Surrogate-model predictions

{"compound": "α-GaN", "system": "extra, interstitial F atom paired with a Ga interstitial", "method": "ML-HSE06", "binding energy, neutral complex from neutral partners [eV]": 3.63}
{"compound": "A-La₂O₃", "system": "complex of interstitial vanadium and S replacing O", "method": "surrogate hybrid DFT (HSE06)", "binding energy (positive if they attract) (S_O(+4) + vanadium_i(+4) → S_O–vanadium_i(+8)) [eV]": -2}
{"compound": "BN", "space_group": "F-43m", "system": "1NN complex of one Ca atom in place of a host B atom with O on the N sublattice", "method": "ML-estimated HSE06", "binding energy with the Fermi level at the conduction band's bottom [eV]": 1.85}
{"compound": "monoclinic HfO2", "system": "nearest-neighbor pair of an I atom occupying an O site and C replacing a Hf atom", "method": "ML-estimated HSE06", "binding energy for C_Hf(0) + I_O(+3) → C_Hf–I_O(+3) [eV]": 3.23}
{"compound": "bulk 2H-MoS2", "system": "interstitial Cr next to interstitial H", "method": "surrogate HSE06", "binding energy (positive if they attract) (between neutral defects) [eV]": 1.52}
{"compound": "w-AlN", "system": "nearest-neighbor pair of a vacancy on the Al site and substitutional Mn on the Al sublattice", "method": "ML-estimated HSE06", "binding energy (positive if they attract) (Mn_Al(0) + v_Al(0) → Mn_Al–v_Al(0)) [eV]": 0.72}
{"compound": "α-quartz SiO2", "space_group": "P3221", "system": "nearest-neighbour pair of the Cu-on-Si substitution and a single C atom replacing Si", "method": "estimated HSE06", "binding energy, neutral complex from neutral partners [eV]": 1.36}
{"compound": "silicon", "system": "complex of a Cr interstitial and a Li interstitial", "method": "ML-HSE06", "binding energy (positive if they attract) (between neutral defects) [eV]": 0.34}
{"compound": "θ-Al2O3", "system": "nearest-neighbor pair of substitutional silicon on the oxygen sublattice and sulfur in place of one oxygen atom", "method": "ML-HSE06", "pair binding energy (S_O(0) + Si_O(-1) → S_O–Si_O(-1)) [eV]": 0.55}
{"compound": "monoclinic ZrO2", "system": "interstitial Ni atom paired with Mo occupying one Zr site at nearest-neighbour distance", "method": "ML-estimated HSE06", "pair binding energy at total charge -1 [eV]": 0.51}
{"compound": "4H-SiC", "system": "complex of Sc in place of one C atom and an extra, interstitial Ni atom", "method": "ML-estimated HSE06", "binding energy of the +2 complex [eV]": 0.99}
{"compound": "bixbyite Y2O3", "system": "Cu interstitial immediately neighbouring Zn on the Y sublattice", "method": "surrogate HSE06", "complex binding energy for total charge -2 [eV]": 0.97}
{"compound": "hafnon, HfSiO4", "system": "Zr atom occupying a Hf site beside Mo replacing a Hf atom", "method": "ML-HSE06", "binding energy when E_F lies at mid-gap [eV]": -0.01}
{"compound": "rhombohedral LaAlO3", "space_group": "R-3c", "system": "first-neighbour pair formed by Zn occupying one Al site and Ni at a site normally held by La", "method": "ML-HSE06", "defect-pair binding energy for Ni_La(-1) + Zn_Al(-1) → Ni_La–Zn_Al(-2) [eV]": 0.1}
{"compound": "bixbyite In2O3", "system": "complex of Fe occupying one In site and the N_O substitutional defect at nearest-neighbour separation", "method": "surrogate HSE06", "binding energy (positive if they attract) (Fe_In(0) + N_O(+3) → Fe_In–N_O(+3)) [eV]": 1.14}
{"compound": "crystalline InGaZnO4, with Ga and Zn ordered in rows", "system": "B_Ga substitution next to a Zn atom at an interstitial site", "method": "ML-HSE06", "binding energy of the neutral pair [eV]": 1.37}
{"compound": "zinc-blende ZnTe", "system": "K on the Zn sublattice and one N atom in place of a host Te atom side by side", "method": "estimated HSE06", "binding energy for K_Zn(+1) + N_Te(-1) → K_Zn–N_Te(0) [eV]": 1.13}
{"compound": "tetragonal SrTiO3", "space_group": "I4/mcm", "system": "B on Sr's site next to Ba on Sr's site", "method": "ML-estimated HSE06", "binding energy (positive if they attract) (B_Sr(+1) + Ba_Sr(0) → B_Sr–Ba_Sr(+1)) [eV]": 0.07}
{"compound": "wurtzite ZnO", "space_group": "P63mc", "system": "Be_Zn-Mn_i pair", "method": "ML-predicted HSE06", "fixed-charge binding energy for Be_Zn(0) + Mn_i(+4) → Be_Zn–Mn_i(+4) [eV]": 0.88}
{"compound": "zinc-blende InP", "system": "vacant P site directly beside the Ni interstitial", "method": "ML-estimated HSE06", "complex binding energy for total charge -1 [eV]": 0.93}
{"compound": "MgO", "space_group": "Fm-3m", "system": "F_i-Mn_i complex", "method": "ML-predicted HSE06", "charge-conserving binding energy for F_i(0) + Mn_i(+3) → F_i–Mn_i(+3) [eV]": 1.56}
{"compound": "zinc-blende GaAs", "space_group": "F-43m", "system": "one Lu atom in place of a host Ga atom paired with interstitial Co at nearest-neighbour distance", "method": "ML-HSE06", "binding energy (positive if they attract) (Lu_Ga(0) + Co_i(+1) → Lu_Ga–Co_i(+1)) [eV]": 0.14}
{"compound": "β-Si3N4", "system": "1NN complex of the Cd-on-Si substitution with the V_Si defect", "method": "estimated HSE06", "binding energy in the neutral charge state [eV]": 2.39}
{"compound": "β-Ga2O3", "system": "nearest-neighbor pair of a vacancy on the O site and O replacing a Ga atom", "method": "surrogate HSE06", "fixed-charge binding energy (q = +2) [eV]": 1.64}
{"compound": "zinc-blende CdTe", "system": "C_Cd substitutional defect immediately neighbouring Y on the Cd sublattice", "method": "ML-HSE06", "energy lowering upon pairing, C_Cd(0) + Y_Cd(+1) → C_Cd–Y_Cd(+1) [eV]": 0.38}
{"compound": "cubic Sc2O3", "system": "one P atom in place of a host Sc atom and substitutional I on the O site side by side", "method": "ML-HSE06", "binding energy of the pair in charge state +5 [eV]": -0.16}
{"compound": "zircon (ZrSiO4)", "system": "Li_i defect directly beside Cu at an interstitial site", "method": "ML-predicted HSE06", "binding energy of the complex formed via Cu_i(+1) + Li_i(+1) → Cu_i–Li_i(+2) [eV]": -0.11}
{"compound": "diamond-cubic Ge", "space_group": "Fd-3m", "system": "one Li atom in an interstitial position paired with Bi on the Ge sublattice at nearest-neighbour distance", "method": "ML-HSE06", "neutral binding energy [eV]": 0.06}
{"compound": "zinc-blende SiGe", "system": "one P atom in place of a host Si atom with the Be-on-Si substitution as its nearest neighbour, an ordered alloy", "method": "estimated HSE06", "binding energy (positive if they attract) (Fermi level at the conduction band's bottom) [eV]": 0.58}
{"compound": "orthorhombic Si2N2O", "system": "nearest-neighbor pair of S in place of one N atom and a S_N substitution", "method": "surrogate HSE06", "binding energy (Fermi level at mid-gap) [eV]": -0.63}
{"compound": "litharge-type SnO", "system": "1NN complex of one Fe atom in an interstitial position with the H_i defect", "method": "surrogate HSE06", "binding energy (Fermi level at the valence band's top) [eV]": -0.19}
{"compound": "bulk 2H-WSe2", "system": "nearest-neighbor pair of an iron interstitial and gallium at a tungsten site", "method": "surrogate HSE06", "neutral binding energy [eV]": 2.75}